ML estimates (not calculations)

Formula	Space group	Method	Remark	Maximum zone-center phonon frequency (no LO-TO splitting) [cm^-1]
SrGaLaSe4	I41/amd	ML-r2SCAN+rVV10	without LO-TO splitting	271
IrLa5Se4	I4/mmm	ML-r2SCAN+U	without LO-TO splitting	176
MgGeN2	I-42d	ML-r2SCAN meta-GGA	without LO-TO splitting	745
ZnSr2SiN	P21/m	ML-r2SCAN+rVV10	without LO-TO splitting	623
RuBi2O6	Cc	ML-r2SCAN meta-GGA	without LO-TO splitting	738
MoPb2O6	P21/c	ML-r2SCAN meta-GGA	without LO-TO splitting	790
InCu2S4	I-42m	ML-r2SCAN+rVV10	without LO-TO splitting	383
GeSb2Se4	R3m	ML-r2SCAN+rVV10	without LO-TO splitting	216